Estimates for ideal, clean interfaces

ML-estimated r2SCAN+rVV10 gives trigonal Sb₂Te(0001)/monoclinic CuAl(001) a work of separation of 1.15 J/m².
ML-estimated r2SCAN+rVV10 gives TiSi2-type RuAl₂(111)/tetragonal tin dioxide (110) a work of separation of 2.22 J/m².
ML-estimated r2SCAN+rVV10 predicts that Ir(111) on C-ended WC(0001) (tungsten carbide structure) (remark: this method has passed no lab check, and failed one on pairs that react) has a work of separation of 5.6 J/m².
ML-estimated r2SCAN+rVV10 gives cubic beryllium selenide (110)/orthorhombic lithium triborate (100) a work of separation of 1 J/m².
ML-estimated r2SCAN+rVV10 gives orthorhombic gadolinium aluminate (001)/orthorhombic BaPdS₂(010) a work of separation of 0.7 J/m².
ML-estimated r2SCAN+rVV10 predicts that Pm-3m AuZn(111) on P63/mcm Ta5N6(0001) has a work of separation of 2.43 J/m².
ML-estimated r2SCAN+rVV10 predicts that P63/mmc Nb2AlC(0001) on F-43m NiMnSb(111) has a work of separation of 3.72 J/m².
ML-estimated r2SCAN+rVV10 gives monoclinic Pt₆Si₅(001)/tetragonal trinickel phosphide (110) a work of separation of 2.82 J/m².
ML-estimated r2SCAN+rVV10 gives NaCl-type neodymium antimonide (100)/orthorhombic Y₄C₅(010) a work of separation of 1.44 J/m².
ML-estimated r2SCAN+rVV10 predicts that P-3m1 ZrS2(0001) on P63mc MgTe(10-10) has a work of separation of 0.26 J/m².
ML-estimated r2SCAN+rVV10 predicts that Fm-3m Ag(110) on Pnma BaBr2(101) (remark: this method failed a lab check: work of separation) has a work of separation of 0.46 J/m².
ML-estimated r2SCAN+rVV10 predicts that Fd-3m LaRh2(111) on C2/m Nb2Se(100) has a work of separation of 2.12 J/m².
ML-estimated r2SCAN+rVV10 predicts that tetragonal niobium arsenide (101)/trigonal SrMg₂N₂(0001) (remark: this method failed a lab check: work of separation) has a work of separation of 1.45 J/m².
ML-estimated r2SCAN+rVV10 gives orthorhombic perovskite SRO(100)/cubic barium fluoride (110) (remark: this method failed a lab check: work of separation) a work of separation of 0.72 J/m².
ML-estimated r2SCAN+rVV10 gives R-3m PtCoO2(0001) on Fm-3m Cu(110) a work of separation of 4.79 J/m².
ML-estimated r2SCAN+rVV10 predicts that orthorhombic hafnium disilicide (010)/rhombohedral Sr₃P₂O₈(011̄2) (remark: this method failed a lab check: work of separation) has a work of separation of 1.12 J/m².
ML-estimated r2SCAN+rVV10 gives hexagonal molybdenum monocarbide (101̄0)/tetragonal copper dialuminide (110) a work of separation of 3.61 J/m².
ML-estimated r2SCAN+rVV10 gives tetragonal ditantalum silicide (112)/silica(101) (P4₁2₁2) (remark: this method failed a lab check: work of separation) a work of separation of 2.92 J/m².
ML-estimated r2SCAN+rVV10 gives hexagonal nickel arsenide (101̄0)/monoclinic scandium tantalate (010) (remark: this method failed a lab check: work of separation) a work of separation of 0.36 J/m².
ML-estimated r2SCAN+rVV10 predicts that Fm-3m Xe(110) on Fd-3m Ca2Nb2O7(110) has a work of separation of 0.16 J/m².
ML-estimated r2SCAN+rVV10 gives Fm-3m NaI(110) on P-31m BaSb2O6(10-11) a work of separation of 0.47 J/m².
ML-estimated r2SCAN+rVV10 predicts that a bismuth(0001) coating on lithium gallate (010) (remark: this method failed a lab check: a work of adhesion's change between two substrates) has a work of separation of 0.43 J/m².
ML-estimated r2SCAN+rVV10 predicts that P21/c Co2Al9(101) on P63/mmc PtSb(10-10) has a work of separation of 2.05 J/m².
ML-estimated r2SCAN+rVV10 predicts that I4/mmm VNi3(101) on Pnma Ir2Si(001) has a work of separation of 5.62 J/m².
ML-estimated r2SCAN+rVV10 gives P63/mmc Pm(0001) on P61 In2Se3(10-10) (remark: this method failed a lab check: work of separation) a work of separation of 2.44 J/m².
ML-estimated r2SCAN+rVV10 gives monoclinic tantalum diarsenide (101̄)/orthorhombic palladium monosilicide (101) a work of separation of 1.65 J/m².
ML-estimated r2SCAN+rVV10 gives hexagonal Hf₅Al₃N(101̄1)/β-KBiS₂(101̄4) (remark: this method failed a lab check: work of separation) a work of separation of 2.28 J/m².
ML-estimated r2SCAN+rVV10 predicts that a rhenium(0001) coating on potassium chloride (110) (remark: this method failed a lab check: a work of adhesion's change between two substrates) has a work of separation of 0.45 J/m².
ML-estimated r2SCAN+rVV10 gives bcc molybdenum(110)/L12 HfIr₃(100) a work of separation of 6.11 J/m².
ML-estimated r2SCAN+rVV10 predicts that a titanium aluminide (101) coating on B-ended ditungsten boride (001) (remark: this method has passed no lab check, and failed one on pairs that react) has a work of separation of 4.37 J/m².
ML-estimated r2SCAN+rVV10 gives marcasite-type osmium diantimonide (110)/perovskite gadolinium orthogallate (001) a work of separation of 0.66 J/m².
ML-estimated r2SCAN+rVV10 gives Pbam Y4C5(010) on F-43m BeSe(110) (remark: this method failed a lab check: work of separation) a work of separation of 1.63 J/m².